ML estimates for possibly hypothetical materials.

Calculations on Mg3HgSO3 (C2) with ML-r²SCAN yield a shear modulus of 30.6 GPa.